Formula  Symmetry  Method  Interband ε_2 at 0.5 eV
La2Pd6CaTe  C2/m  ML-r2SCAN+rVV10  36.9